Rough figures, taken from calculations and perturbed at random.

Note that the approximate PBE0 (1−/2−) defect level above the top of the valence band for a pair made of Zr substituting for Al and F substituting for O in alpha-Al2O3 (R-3c, No. 167) is 7.45 eV.
Approximate DFT-HSE06 predicts the (1+/0) defect level below the bottom of the conduction band for a pair made of a vacant As site and Si substituting for As in cubic BAs (F-43m, No. 216) (remark: Si_As–v_As(+1) can rearrange into a lower defect; Si_As–v_As(0) can rearrange into a lower defect; at or just beyond a band edge in HSE06) to be 1.8 eV.
The approximate r2SCAN+rVV10 with HSE06 band edges functional places the valence-band offset (MoSe2 minus CdPSe3) for CdPSe3 on MoSe2 (remark: this method failed a lab check: barrier for holes) at 0.6 eV.
For reference, the approximate DFT-r2SCAN migration barrier in the (0 0 1) plane for As migration by the interstitial mechanism in MoS2 (P63/mmc, bulk 2H, charge +1, unpaired electrons: 2) (remark: r2SCAN's barrier changed by -0.21 eV from the smaller supercell to the larger, so it may not be converged in the cell's size; If the spin changes on the way, to 0 unpaired electrons, the barrier in r2SCAN could be as low as 0.26 eV; If the spin changes on the way, to 0 unpaired electrons, the barrier in HSE06 could be as low as 0.18 eV) is 0.55 eV.
As for aluminum occupying Ge or Si lattice sites at the interface of germanium on (110)-oriented silicon (1.59×10¹⁴ per cm²), the relative energy when substituting for Ge in the bulk-like region of Ge (main interface site = 0) with approximate DFT-r2SCAN comes out at -0.08 eV.
The valence-band offset (In0.0625Al0.5625Ga0.375As minus In0.4375Al0.25Ga0.3125P) obtained with approximate HSE06 + spin-orbit coupling for an In0.0625Al0.5625Ga0.375As/In0.4375Al0.25Ga0.3125P heterostructure, strained to GaAs (001) is 0.38 eV.
We report the approximate DFT-r2SCAN E_seg (from bulk Ge) for In in place of Ge or Si at the interface of Ge on Si(110) (0.8×10¹⁴ per cm²) as 0.1 eV.
